Machine-learning estimates.

| Crystal | Symmetry | Case | Method | Remark | Result |
|---|---|---|---|---|---|
| bilayer of Ni2AsTe2 | - | - | ML-r2SCAN+rVV10 | this method failed a lab check | work of separation 0.379 J/m² |
| Ag(100) contact to monolayer BiOI | - | - | ML-r2SCAN+rVV10 | - | unrelaxed work of separation 0.50 J/m² |
| Rb4Er2(P2Te6)3 | P-1 | tellurium-site nitrogen (N(Te)) | ML-r2SCAN+rVV10 with HSE06 band edges | further charges may be stable; 4f levels left out | transition level above valence band (0/-1) 0.27 eV |
| MgP2 | Pna21 | - | ML-r2SCANh | - | static permittivity 8.1 |
| Ti3Pd5 on Ge(110) | - | - | ML-r2SCAN with HSE06 band edges | this method failed a lab check | electron barrier 0.55 eV |
| cubic LaN(100)/rhombohedral MoS2(0001) interface | - | - | ML-r2SCAN+rVV10 | this method failed a lab check | work of separation 0.68 J/m² |
| CuSn2Bi3 | Cc | (010) surface | ML-r2SCAN | - | adsorption energy of H2O by r2SCAN -0.40 eV |
| CdZnO2 | P3m1 | - | ML-r2SCAN | - | hole mass 1.82 m_e |